Machine-learning estimates, not calculations

| Crystal | Theory | Remark | Ideal work of separation [J/m2] |
|---|---|---|---|
| film of Na(110) on β-gallia-type Ga2O3(010) | ML-r²SCAN+rVV10 | this method failed a lab check: a work of adhesion's change between two substrates | 1.9 |
| I4/mcm Zr2Ni(211) on P6/mmm NbAu2(10-11) | ML-r²SCAN+rVV10 | - | 4 |
| film of Ni(111) on LiF(110) | ML-r²SCAN+rVV10 | this method failed a lab check: a work of adhesion's change between two substrates | 0.6 |